Neither calculated nor measured, every value below is a machine-learned model's estimate of what the named method would find. Some random noise has been added.

We report the estimated r2SCAN segregation energy (final minus initial energy as the dopant leaves the semiconductor interior for the best interface site) for the Sb-on-Ge substitution at the plane of contact between V5Si3 and Ge(001) (remark: an idealized interface) as -1.3 eV.
The estimated HSE06 prediction for the interstitial trapping energy of the defect in Ge made by adding a single H interstitial to a vacancy whose nearest neighbours include two Bi (remark: all defects neutral) is 2.4 eV.
For a system consisting of TaN-ended TaN(0001) (ε-TaN structure) covered first with 1.38 ML of Ti and then with Na(110) (remark: this method has passed no lab check, and failed one on pairs that react), the estimated r2SCAN+rVV10 relaxed separation work (lower of the values for leaving the impurity on the film or on the substrate) is about 1.5 J/m2.
We consider substitutional Se on the Si site at the interface between NiB and Si(001) (remark: an idealized interface), for which the estimated r2SCAN interfacial dopant segregation energy is about -1.87 eV.
Checked the estimated r2SCAN+rVV10 relaxed separation work (lower of the values for leaving the impurity on the film or on the substrate) for Sb(0001) in contact with FeSi-type CoSi(001) across an interface containing Mg at 2.00 monolayer coverage (remark: this method has passed no lab check, and failed one on pairs that react) and got about 1.4 J/m2.
In the estimated HSE06 description of W at an interstitial site bound to a monovacancy with two Sb substituted in its first shell in Ge, the capture energy (drop in energy on adding one neutral interstitial to the neutral cluster) is 2.6 eV.
The table lists the estimated r2SCAN film-substrate work of separation (including relaxation, with the impurity remaining on the surface where it is more stable) for an overlayer of Y(0001) on HfO2(210) (polar orthorhombic hafnia structure) with Zr at an areal density of 2.6 nm^-2 at the buried interface (remark: not checked against measurements) as 2.5 J/m².
Within estimated r2SCAN+rVV10, the relaxed film-substrate work of separation for Au(111) deposited over 1.3e15 Zr atoms per square centimetre on bixbyite-type Sc2O3(110) (remark: this method failed a lab check: a work of adhesion's change between two substrates) comes to 2.09 J/m².
Result for Ge containing the Cr interstitial attached to the Se2V cluster, estimated HSE06 level, capture energy (drop in energy on adding one neutral interstitial to the neutral cluster): 2.05 eV.
The predicted complex binding energy (sum of the two neutral formation energies minus that of the neutral pair) for SiGe, ordered as zinc blende (the real alloy is random) with one S atom in an interstitial position sitting right next to interstitial Nb, using estimated HSE06, is 1.0 eV.
The value we adopt for the estimated HSE06 binding energy (energy released when two neutral defects form a neutral pair) of interstitial Hf adjacent to one Bi atom in place of a host Si atom in SiGe (F-43m) is 0.7 eV.
Using estimated r2SCAN, we find that the interfacial dopant segregation energy for one Ga atom in place of a host Ge atom placed at the CoSi2 (fluorite type)-on-Ge(001) interface (remark: an idealized interface) is -0.2 eV.
If you need the binding energy (energy released when two neutral defects form a neutral pair) for the nearest-neighbour configuration of the Mn-on-Ge substitution and a monovacancy in Ge, estimated HSE06 gives 1.8 eV.
Estimated vacancy-dopant cluster binding energy (amount by which the neutral cluster lies below all its isolated neutral parts) for the dopant-decorated vacancy N2InV in Ge (Fd-3m) (estimated HSE06): 4.33 eV.
System: one Cl atom in an interstitial position in the interfacial region of amorphous In0.8Nb0.2O1.7/Si(001) (remark: an idealized interface; a learned potential made the glass); functional: estimated r2SCAN; segregation energy per atom (most stable interface position minus a position inside the semiconductor): -4.39 eV.
Entry for a complex of one vacancy and two C and two Zn on adjoining lattice sites in silicon: estimated HSE06 total binding energy (fully separated minus clustered, neutral charge states throughout) = 4.7 eV.
Applied to a single Pt interstitial and substitutional N on the P site in adjacent positions in the zinc-blende InP lattice, estimated HSE06 gives the complex binding energy (sum of the two neutral formation energies minus that of the neutral pair) as 1.0 eV.
For the segregation energy (best interface site versus semiconductor bulk, negative values favour pile-up) for substitutional As on the Ge site at the Ge(110) face beneath a layer of La (remark: an idealized interface), the estimated r2SCAN value is -1.5 eV.
